Machine-learning estimates, not calculations

Fm-3m Fe3Al(110) on Fm-3m DyH2(110) by ML-r²SCAN+rVV10 => work of separation 2.07 J m-2
tetragonal Nb<sub>5</sub>Se<sub>4</sub>(100)/cubic ThN(100) interface by ML-r²SCAN+rVV10 => work of separation 0.82 J m-2
C2/m Pt3Si(11-1) on Fd-3m LaPt2(111) by ML-r²SCAN+rVV10 => work of separation 3.65 J m-2
P4/mbm YB4(110) on P63mc GaN(10-10) by ML-r²SCAN+rVV10 (remark: this method failed a lab check: work of separation) => work of separation 2.51 J m-2
tetragonal TiGa<sub>3</sub>(112)/orthorhombic InPO<sub>4</sub>(010) interface by ML-r²SCAN+rVV10 (remark: this method failed a lab check: work of separation) => work of separation 1.28 J m-2
hexagonal TaGe<sub>2</sub>(10-10)/trigonal HfTe<sub>2</sub>(0001) interface by ML-r²SCAN+rVV10 => work of separation 1.03 J m-2
P63/mmc LaSeF(10-12) on P-3m1 Ge2As2Te5(0001) by ML-r²SCAN+rVV10 => work of separation 0.43 J m-2
tetragonal MoSi<sub>2</sub>(110)/orthorhombic LaYO<sub>3</sub>(110) interface by ML-r²SCAN+rVV10 (remark: this method failed a lab check: work of separation) => work of separation 1.38 J m-2